Surrogate-model predictions

film of cubic TiN(100) on hexagonal Ti<sub>2</sub>GaC(0001) by ML-r2SCAN+rVV10 → work of separation W<sub>sep</sub> 3.1 J/m²
film of tetragonal CuMnAs(001) on zinc-blende ZnTe(100) by ML-r2SCAN+rVV10 (remark: this method failed a lab check: work of separation) → work of separation W<sub>sep</sub> 1.4 J/m²
film of cubic Pd<sub>3</sub>Sn(111) on hexagonal Nb<sub>2</sub>GaC(0001) by ML-r2SCAN+rVV10 → work of separation W<sub>sep</sub> 4.1 J/m²
film of rock-salt KH(100) on orthorhombic Sr<sub>2</sub>Ta<sub>2</sub>O<sub>7</sub>(010) by ML-r2SCAN+rVV10 → work of separation W<sub>sep</sub> 0.6 J/m²
film of rhombohedral Ti<sub>8</sub>C<sub>5</sub>(0001) on cubic BP(111)A by ML-r2SCAN+rVV10 (remark: this method failed a lab check: work of separation) → work of separation W<sub>sep</sub> 4.9 J/m²
film of cubic TmAu(100) on orthorhombic AlInN<sub>2</sub>(100) [wurtzite (11-20)] by ML-r2SCAN+rVV10 (remark: this method failed a lab check: work of separation) → work of separation W<sub>sep</sub> 3.1 J/m²
Pt<sub>3</sub>Sn(111)/HfC(001) (rock salt structure) by ML-r2SCAN+rVV10 (remark: this method has passed no lab check, and failed one on pairs that react) → work of separation W<sub>sep</sub> 2.6 J/m²
film of monoclinic Pd<sub>5</sub>B<sub>2</sub>(201) on orthorhombic ScAlO<sub>3</sub>(110) by ML-r2SCAN+rVV10 (remark: this method failed a lab check: work of separation) → work of separation W<sub>sep</sub> 1.3 J/m²
film of pyrochlore Bi<sub>2</sub>Ru<sub>2</sub>O<sub>7</sub>(110) on orthorhombic Sr<sub>2</sub>SnS<sub>4</sub>(100) by ML-r2SCAN+rVV10 (remark: this method failed a lab check: work of separation) → work of separation W<sub>sep</sub> 1 J/m²
film of hexagonal Ru(10-10) on orthorhombic ZrPtGe(001) by ML-r2SCAN+rVV10 → work of separation W<sub>sep</sub> 4.2 J/m²
film of WC-type ZrTe(10-10) on tetragonal TiH<sub>2</sub>(101) by ML-r2SCAN+rVV10 → work of separation W<sub>sep</sub> 0.7 J/m²
film of cubic ZnSe(110) on fluorite-type HgF<sub>2</sub>(110) by ML-r2SCAN+rVV10 → work of separation W<sub>sep</sub> 1.4 J/m²